Every entry in this file is a machine-learned estimate of what the listed functional would return, not a calculated or measured result. Some random noise has been added.

Based on estimated r2SCAN+rVV10, the separation energy per unit area (after relaxation, impurity kept on the side that minimizes the energy) for Ag(111)/Ta-ended tungsten carbide-type TaN(0001) with 9.6 atoms/nm² of Cl between film and substrate (remark: this method has passed no lab check, and failed one on pairs that react) is estimated at 0.4 J/m².
For the relaxed work of separation (cost per unit area of detaching the film, with the impurity on the more favourable face) for a layer of Sn(100) on a substrate of Pd2Si(10-11) (Fe2P structure) with Cl impurities at 6.3e14 cm⁻² sandwiched between them (remark: not checked against measurements), the estimated r2SCAN value is about 0.4 J/m².
The estimated r2SCAN+rVV10 value of the separation energy per unit area (after relaxation, impurity kept on the side that minimizes the energy) for the W(110)/TaN(10-10) (tungsten carbide structure) boundary decorated with 0.25 ML of B (remark: this method has passed no lab check, and failed one on pairs that react) is 3.00 J/m².
Here the relaxed work of separation (impurity left on the energetically preferred surface) for a film of Co(0001) on quartz-type SiO2(0001) with N at a coverage of 1/3 ML at the interface (remark: not checked against measurements) is given by estimated r2SCAN as 0.22 J/m2.
At the estimated r2SCAN+rVV10 level, the relaxed separation work for the Cd(0001)/SiC(110) (zinc blende structure) junction incorporating H at a dose of 1.3e15 cm^-2 (remark: this method failed its lab check) is 0.56 J/m².
Property: relaxed adhesion energy (work per area to split the interface, minimized over which surface keeps the impurity); system: Ca(001) on rhenium diboride-type ReB2(11-20) with an amount of H equivalent to 0.50 ML between them (remark: this method has passed no lab check, and failed one on pairs that react); estimated r2SCAN+rVV10 value: 3.0 J/m2.
Evaluating the relaxed separation energy per unit area for Ta-ended CuAl2-type Ta2B(001) coated with Y(0001), with Mn impurities at 1.2e15 cm⁻² at the boundary (remark: not checked against measurements) with estimated r2SCAN gives 3.8 J/m2.
The entry for the Ag(111)/α-MoB-type MoB(110) interface with 2.7e14 Ti atoms per square centimetre (remark: this method has passed no lab check, and failed one on pairs that react) records the estimated r2SCAN+rVV10 relaxed separation energy per unit area as 2.4 J/m2.
For the Cu(111)/Cu2O(111) (cuprite structure) interface with 11.8 B atoms per square nanometre (remark: not checked against measurements), the film-substrate work of separation (including relaxation, with the impurity remaining on the surface where it is more stable) expected from estimated r2SCAN is 2.0 J/m².
Question: For a film of NiAl(110) on Si-ended CoSi(111) (FeSi structure) with 6.8 atoms of H per square nanometre at the interface (remark: this method has passed no lab check, and failed one on pairs that react), what is the work of separation (relaxed separated slabs minus the joined interface, per unit area, with the impurity on its preferred side) in estimated r2SCAN+rVV10? Answer: 2.6 J/m².
Turning to the interface between CuZn(110) and rhombohedral MoB2-type MoB2(01-12) containing O impurities at 4.6e14 cm⁻² (remark: this method has passed no lab check, and failed one on pairs that react), the estimated r2SCAN+rVV10 relaxed work of separation (cost per unit area of detaching the film, with the impurity on the more favourable face) amounts to about 2.00 J/m2.
With the estimated r2SCAN functional, the relaxed separation work (lower of the values for leaving the impurity on the film or on the substrate) for Ru(0001) on C-ended W2C(110) (ζ-Fe2N structure) with 1/3 ML of F between them (remark: not checked against measurements) works out to 0.8 J/m2.
Q: What is the estimated r2SCAN+rVV10 relaxed work of adhesion for the Rh(111)/calcite-type CaCO3(10-14) interface with 3.7e14 Al atoms per square centimetre (remark: this method failed a lab check: a work of adhesion's change between two substrates)? A: about 1.02 J/m².
